Machine-learning estimates, not calculations

According to ML-predicted r2SCAN+rVV10, a cubic HoTl(100)/tetragonal LaCuOSe(102) junction (remark: this method failed a lab check: work of separation) has a W_sep of 2 J/m^2.